Machine-learning estimates, not calculations

formula & space group & system & theory & result \\
\hline
Si3N4 & P63/m & Ta(i) in charge state +1, β-phase & surrogate r2SCAN & migration enthalpy 0.98 eV \\
ZnO & - & F interstitial, q = +1, wurtzite & surrogate HSE06 & diffusion barrier 1.9 eV \\
Cu & - & vacancy-mediated vanadium diffusion on the Cu sublattice & ML-predicted DFT-r2SCAN & migration barrier 0.78 eV \\
Cu2O & - & interstitial W in the +6 charge state, cuprite & ML-predicted r2SCAN & hopping barrier for long-range diffusion 1.64 eV \\
GeO2 & P42/mnm & Se_O–V_O complex carrying total charge 0, rutile & surrogate r2SCAN & kinetic barrier to long-range diffusion 3.7 eV \\
HfSiO4 & - & O-site Se with an adjacent O vacancy in the +2 charge state, zircon-type & ML-predicted r2SCAN & migration barrier 2.98 eV \\
α-Al2O3 & - & +4 state of Ru_i & estimated r2SCAN & rate-limiting migration barrier 4.81 eV \\
Y2O3 & - & P on interstitial sites [+1], bixbyite & estimated r2SCAN & migration energy 1.46 eV \\
Ge & Fd-3m & Ni_Ge + V_Ge complex [+2], diamond-cubic & surrogate r2SCAN & migration barrier 1.07 eV \\
GaN & P63mc & iodine migration by the interstitial mechanism, wurtzite, charge -1 & ML-r2SCAN & kinetic barrier to long-range diffusion 1.33 eV \\
ZnTe & - & interstitial Mn with charge +1, zinc-blende & ML-predicted r2SCAN & migration barrier 0.49 eV \\
SiGe, ordered as zinc blende (the real alloy is random) & - & interstitial Ta atom [+3] & ML-predicted r2SCAN & rate-limiting migration barrier 1.83 eV \\